compound	symmetry	case	functional	remark	result
Fd-3m MgCu2(100) on I4/mmm Bi2O2Se(101)	-	-	ML-r2SCAN+rVV10	this method failed a lab check	work of separation 1.54 J/m²
Zn3Ti4Mo3O20	P2/c, #13	Zn diffusion via vacancies, ion charge: 2, path: the easiest	ML-HSE06 on a learned potential's paths	-	migration barrier 1.12 eV
AlMo on a-HfO2	-	-	ML-r²SCAN	a learned potential made the glass	unrelaxed work of separation 2.11 J/m²
FeF3(01-12)	R-3c, #167	-	ML-r2SCAN+U	-	ionization energy 9.66 eV
interface between Nb (110) and wurtzite-type BeO (10−10)	-	-	ML-r2SCAN+rVV10 with HSE06 band edges	-	electron barrier 4.82 eV
melt-quenched amorphous SiO2–BaO–Al2O3–TiO2 (67 mol% SiO2, 18.1 mol% BaO, 6.4 mol% Al2O3, 8.5 mol% TiO2)	-	-	ML-r2SCAN+rVV10	a learned potential made the glass	density 3.06 g/cm³
Sc5O2P3(010)	C2/m, #12	-	ML-r²SCAN	-	work function 3.19 eV
a-Fe80Si10Ta10	-	-	ML-r²SCAN	a learned potential made the glass	formation energy 0.04 eV/atom
melt-quenched amorphous SrO–Al2O3–SiO2 (51.2 mol% SrO, 16.3 mol% Al2O3, 32.6 mol% SiO2)	-	-	ML-r²SCAN	a learned potential made the glass	estimated gap with tail states 4.07 eV
Pt2Cu2P(001)	Ccc2, #37	-	ML-r²SCAN	-	work function 5.00 eV
melt-quenched amorphous As8Te59Se33 (at.%)	-	-	ML-r2SCAN+rVV10	a learned potential made the glass	density 5.29 g/cm³
melt-quenched amorphous Ge26Sb25Te16Se33 (at.%)	-	-	ML-HSE	a learned potential made the glass	estimated gap without tail states 1.46 eV
interface between ZrCo2 and ZnO (0001)	-	-	ML-r2SCAN with HSE06 band edges	this method failed a lab check	electron barrier -0.74 eV
Sb3O2(BO3)	P21212	-	ML-r2SCAN+U	-	electron effective mass 0.88 electron masses
Na2AlNbO5	Cc, #9	-	ML-r2SCAN, without spin-orbit coupling, over all directions	-	electron effective mass 1.10 electron masses
ZrSi (010) with a Ta (100) overlayer	-	-	ML-r2SCAN+rVV10	this method failed a lab check	work of separation 3.82 J/m²